Machine-learning estimates, not calculations

crystal, symmetry, case, theory, result
diamond, -, O on C's site next to interstitial Cr, estimated HSE06, binding energy of the complex formed via O_C(+1) + Cr_i(+1) → O_C–Cr_i(+2) 2.37 eV
monoclinic HfO2, -, Lu on the Hf sublattice with an extra Mn atom between lattice sites as its nearest neighbour, ML-HSE06, binding energy of the pair in charge state +1 0.7 eV
monoclinic ZrO2, -, single Li atom replacing Zr in the first coordination shell of Ti substituting for Zr, ML-HSE06, binding energy when E_F lies at the conduction band's bottom -0.5 eV
ceria (CeO2), -, Ca occupying one Ce site adjacent to the C_i defect, ML-HSE06, binding energy of the complex formed via Ca_Ce(-2) + C_i(+2) → Ca_Ce–C_i(0) 1.47 eV
4H-silicon carbide, -, pair made of a vanadium dopant on a C site and a C-site vacancy, surrogate HSE06, binding energy (positive if they attract) (vanadium_C(+1) + v_C(+2) → vanadium_C–v_C(+3)) 0.14 eV
silicon, -, complex of substitutional beryllium on the silicon sublattice and an O_i interstitial, ML-estimated HSE06, binding energy in the neutral charge state 0.7 eV
wurtzite ZnO, -, Co_i-H_i complex, ML-estimated HSE06, binding energy (attraction positive) for Co_i(+2) + H_i(+1) → Co_i–H_i(+3) -0.87 eV
beta-Si3N4, P63/m, 1NN complex of the V_Si defect with the Sc_Si substitutional defect, estimated HSE06, complex binding energy for total charge -3 -0.39 eV
Si2N2O, Cmc21, N_Si-O_i pair, ML-estimated HSE06, energy gain upon N_Si(0) + O_i(0) → N_Si–O_i(0) 1.97 eV
2H-WS2, P63/mmc, Si substituting for W next to Zn in place of one W atom, estimated HSE06, equilibrium binding energy at mid-gap 0.1 eV
molybdenite (MoS2), P63/mmc, substitutional B on the Mo sublattice paired with C in place of one S atom, ML-predicted HSE06, "energy lowering upon pairing, B_Mo(-2) + C_S(-1) → B_Mo–C_S(-3) -0.1 eV"
"In0.5Ga0.5As, with In and Ga in alternate (001) planes (the real alloy is mostly random)", -, Ca on Ga's site next to In on As's site, surrogate HSE06, binding energy when E_F lies at mid-gap 0.4 eV
cuprite Cu2O, -, Y on Cu's site next to a vacancy of O, ML-estimated HSE06, binding energy with the Fermi level at the valence band's top 0.23 eV
zinc-blende GaAs, -, Cd_Ga-Zn_Ga pair, ML-estimated HSE06, neutral-state association energy -0.02 eV
bixbyite In2O3, -, nearest-neighbor pair of a F atom at an interstitial site and Nb in place of one In atom, ML-predicted HSE06, binding energy for E_F pinned at mid-gap 1.01 eV
zinc-blende SiGe, -, "extra O atom between lattice sites adjacent to an interstitial C atom, an ordered alloy", ML-predicted HSE06, reaction energy gain for C_i(+1) + O_i(0) → C_i–O_i(+1) 1.11 eV
bixbyite Y2O3, -, first-neighbour pair formed by Sc on the Y sublattice and the N_O substitutional defect, ML-HSE06, binding energy (positive if they attract) (N_O(+4) + Sc_Y(0) → N_O–Sc_Y(+4)) 0.69 eV
litharge-type SnO, -, Si on Sn's site next to interstitial Na, ML-estimated HSE06, binding energy evaluated at the conduction band's bottom 0.2 eV
zinc-blende InP, F-43m, nearest-neighbor pair of substitutional Si on the P sublattice and a Mg_In substitution, surrogate HSE06, binding energy (positive if they attract) (Fermi level at mid-gap) -0.53 eV
α-Al2O3, -, 1NN complex of the N interstitial with B substituting for Al, ML-estimated HSE06, reaction energy gain for B_Al(0) + N_i(0) → B_Al–N_i(0) 1.12 eV
h-BN, P63/mmc, one Cl atom in place of a host N atom next to a single H interstitial, surrogate HSE06, pair binding energy (Cl_N(+2) + H_i(+1) → Cl_N–H_i(+3)) -1.49 eV
"Hf0.5Zr0.5O2 in hafnia's polar orthorhombic form, with Hf and Zr in alternate (001) planes", -, Sr_Zr substitution paired with interstitial Mn, estimated HSE06, binding energy (positive if they attract) (Fermi level at the conduction band's bottom) -0.16 eV
α-quartz SiO2, -, Ge on Si's site next to Sc on Si's site, ML-estimated HSE06, association energy for Ge_Si(0) + Sc_Si(+1) → Ge_Si–Sc_Si(+1) 0.17 eV
sphalerite-type CdTe, -, interstitial Be next to interstitial H, ML-predicted HSE06, binding energy (positive if they attract) (between neutral defects) 1.83 eV
2H-WSe2, -, complex of Lu on the W site and Zr on the W site, ML-predicted HSE06, binding energy of the 0 complex 0.76 eV
β-Ga2O3, -, B at a site normally held by Ga adjacent to the In-on-Ga substitution, surrogate HSE06, binding energy (positive if they attract) (B_Ga(+1) + In_Ga(0) → B_Ga–In_Ga(+1)) 0.16 eV
bixbyite Sc2O3, -, first-neighbour pair formed by interstitial Li and a single F interstitial, ML-HSE06, "energy lowering upon pairing, F_i(0) + Li_i(+1) → F_i–Li_i(+1) 0.37 eV"
zircon-type HfSiO4, -, I in place of one O atom next to a La_Hf substitution, ML-predicted HSE06, binding energy (positive if they attract) (between neutral defects) 6.23 eV
wurtzite AlN, -, Ca substituting for Al as a nearest neighbour of an interstitial Ni atom, surrogate HSE06, neutral binding energy 2.55 eV
diamond-cubic Ge, Fd-3m, magnesium in place of one germanium atom next to a Ni_i interstitial, ML-estimated HSE06, binding energy at E_F = mid-gap 0.41 eV
rutile SnO2, -, Ge on the Sn site paired with a Zn_Sn substitution, surrogate HSE06, neutral binding energy 0.4 eV
zinc-blende GaSb, F-43m, P on Ga's site next to Se on Sb's site, estimated HSE06, binding energy for E_F pinned at the conduction band's bottom 0.69 eV